Surrogate-model predictions

compound  theory  remark  ideal work of separation [J m-2]
Pnma Co<sub>2</sub>Si(001) grown on Cmce CoGe<sub>2</sub>(111)  ML-estimated r²SCAN+rVV10  -  3.2
Fm-3m HoTe(100) grown on P4/mmm NbIr(101)  ML-estimated r²SCAN+rVV10  -  2.3
Fm-3m Pd(100) grown on Pm-3n V<sub>3</sub>Si(111)  ML-estimated r²SCAN+rVV10  -  4.7
P6<sub>3</sub>/mmc PtSn(10-10) grown on Fm-3m Ca(110)  ML-estimated r²SCAN+rVV10  -  2.8
Cmcm CaTi<sub>2</sub>O<sub>4</sub>(001) grown on Pm-3n Mo<sub>3</sub>Ge(100)  ML-estimated r²SCAN+rVV10  -  2.1
R-3c PrAlO3(11-20) on R-3c LaAlO3(10-14)  ML-estimated r²SCAN+rVV10  -  3.7
Cmcm TiSi2(001) on P4/nmm HfSiS(001)  ML-estimated r²SCAN+rVV10  -  0.8
Pmn2<sub>1</sub> AgCu<sub>2</sub>PS<sub>4</sub>(010) grown on R-3m NaScO<sub>2</sub>(0001)  ML-estimated r²SCAN+rVV10  -  0.4
GaPO<sub>4</sub>(01−12) (berlinite structure) covered by Au(001)  ML-estimated r²SCAN+rVV10  this method failed a lab check: a work of adhesion's change between two substrates  0.6
Fm-3m MgO(100) grown on F-43m ScNiBi(110)  ML-estimated r²SCAN+rVV10  -  0.8
Pnma TiB(001) grown on Fm-3m Co<sub>2</sub>MnGa(100)  ML-estimated r²SCAN+rVV10  -  4.9
P6<sub>3</sub>/mmc Cr<sub>2</sub>AlC(0001) grown on P-3m1 Ag<sub>2</sub>BaS<sub>2</sub>(0001)  ML-estimated r²SCAN+rVV10  this method failed a lab check: work of separation  1.9
R-3m KLaO<sub>2</sub>(10-14) grown on Pna2<sub>1</sub> ZnGeN<sub>2</sub>(010)  ML-estimated r²SCAN+rVV10  -  1.6
Pnma CaTiO<sub>3</sub>(100) grown on I-42d ZnGeP<sub>2</sub>(110)  ML-estimated r²SCAN+rVV10  -  1.2
Fm-3m ZrC(100) grown on Pm-3m TmIn<sub>3</sub>(111)  ML-estimated r²SCAN+rVV10  -  1.7
P-62m Pd<sub>2</sub>Si(10-10) grown on Fm-3m PbF<sub>2</sub>(111)  ML-estimated r²SCAN+rVV10  this method failed a lab check: work of separation  0.8
P6<sub>3</sub>/mcm Nb<sub>5</sub>N<sub>6</sub>(10-10) grown on I4/mmm TiGa<sub>3</sub>(112)  ML-estimated r²SCAN+rVV10  -  3.1
TiO2-terminated SrTiO<sub>3</sub>(001) (cubic perovskite structure) covered by Ni(111)  ML-estimated r²SCAN+rVV10  this method failed a lab check: a work of adhesion's change between two substrates  1.5
Pm-3m HoHg(110) grown on Fm-3m CdF<sub>2</sub>(110)  ML-estimated r²SCAN+rVV10  this method failed a lab check: work of separation  2.7
Fm-3m Cs<sub>2</sub>ZrCl<sub>6</sub>(110) grown on P-4m2 AlInAs<sub>2</sub>(112) [zincblende (110)]  ML-estimated r²SCAN+rVV10  -  0.2
Pm-3m SrMnO<sub>3</sub>(100) grown on I4/mmm Sr<sub>2</sub>TiO<sub>4</sub>(001)  ML-estimated r²SCAN+rVV10  -  3
Pm-3m SrTl(100) grown on Fm-3m Co<sub>2</sub>MnAl(111)  ML-estimated r²SCAN+rVV10  -  2.6
HfC(001) (rock salt structure) covered by Rh(001)  ML-estimated r²SCAN+rVV10  this method has passed no lab check, and failed one on pairs that react  3.9
Ta<sub>2</sub>Si(101) (CuAl2 structure) covered by Au(001)  ML-estimated r²SCAN+rVV10  this method has passed no lab check, and failed one on pairs that react  3.3
Cmcm YGe(111) grown on Fm-3m Ir(111)  ML-estimated r²SCAN+rVV10  -  3.8
P63/mmc AlTi4N3(0001) on Cmcm CaSO4(001)  ML-estimated r²SCAN+rVV10  this method failed a lab check: work of separation  0.8
Immm V<sub>3</sub>B<sub>4</sub>(001) grown on P-4m2 InGaSb<sub>2</sub>(112) [zincblende (110)]  ML-estimated r²SCAN+rVV10  this method failed a lab check: work of separation  2.5
Pm-3n Mo<sub>3</sub>Ga(111) grown on Pbam Y<sub>4</sub>C<sub>5</sub>(100)  ML-estimated r²SCAN+rVV10  -  2.5
P6<sub>3</sub>/mcm Hf<sub>5</sub>Si<sub>3</sub>(0001) grown on P-3m1 CaMg<sub>2</sub>Sb<sub>2</sub>(0001)  ML-estimated r²SCAN+rVV10  this method failed a lab check: work of separation  2.5
Pm-3m VRh<sub>3</sub>(110) grown on P6<sub>3</sub>/mmc Ru(0001)  ML-estimated r²SCAN+rVV10  -  4.8
I4/mcm Hf2Ge(101) on I-4 ZnGa2S4(100)  ML-estimated r²SCAN+rVV10  this method failed a lab check: work of separation  1.5
Fm-3m Ir(111) grown on Pm-3m NdCd(110)  ML-estimated r²SCAN+rVV10  -  3.9